Output of a DFT surrogate

We ran ML-r2SCAN on LiAl$_{5}$S$_{8}$ [Ima2] (at 300 K) and found that its isotopically pure lattice thermal conductivity is 9.2 W/(m K). We ran ML-r2SCAN+rVV10 on amorphous Fe87La13 oxynitride with 35% N (remark: a learned potential made the glass) and found that its density is 5.52 g/cm³. We ran ML-HSE06 on the (011) surface of CaSeO4 [Imma] (from the bulk band edges) and found that its ionization energy is 7.87 eV. When CsFe$_{2}$HS$_{2}$O$_{10}$ [Cm] is calculated with ML-r2SCAN+U, the shear modulus is 35.4 GPa. We ran ML-r2SCAN with hybrid band edges on amorphous Hf$_{0.9}$Si$_{0.1}$O$_{2}$ on top of SiGe (remark: a learned potential made the glass; this method failed a lab check) and found that its electron barrier is 2.14 eV. We ran ML-PBEsol + SOC on Sc$_{14}$HfIn [C2/m] and found that its phonon-limited resistivity at 300 K is 164 μΩ cm. We ran ML-r2SCAN on Sn in Ta at 450 K and found that its free energy of segregation to grain boundaries is -0.46 eV. When the (111) surface of HfC2N3 [P4/nmm] is calculated with ML-r2SCAN, the work function is 4.15 eV. We ran ML-r2SCAN on Ga$_{0.41}$Sn$_{0.33}$In$_{0.22}$Hf$_{0.04}$O$_{1.685}$ glass (remark: a learned potential made the glass) and found that its static dielectric constant is 14.1. We ran ML-r2SCAN on a (105)-oriented Ba$_{2}$Ag$_{2}$CaO$_{2}$Se$_{2}$ surface [I4/mmm] (from the bulk band edges) and found that its ionization energy is 3.86 eV. When the (001) surface of YGe3MoN7 [P21/m] (from the bulk band edges) is calculated with ML-r2SCAN, the ionization energy is 6.12 eV. When As-doped Cu at 750 K is calculated with ML-r2SCAN, the free energy of segregation to grain boundaries is -0.59 eV. When PdPtCuIn [I-4m2] is calculated with ML-r2SCAN, the plasma frequency is 6.99 eV. When amorphous Te54B26Ta20 is calculated with ML-r2SCAN (remark: a learned potential made the glass), the formation energy is -0.18 eV/atom. When the junction between Zn$_{0.8125}$Cd$_{0.1875}$S$_{0.1875}$Se$_{0.8125}$ and InGaP (In fraction 0.4375), coherently strained to (110)-oriented GaAs is calculated with ML-HSE06 + SOC (remark: this method failed a lab check), the hole barrier from the first layer into the second is -0.49 eV. We ran ML-HSE06 + SOC on the junction between In$_{0.5625}$Al$_{0.1875}$Ga$_{0.25}$Sb and MgTe, coherently strained to (001)-oriented CdTe (remark: this method failed a lab check) and found that its electron barrier from the first layer into the second is 1.14 eV.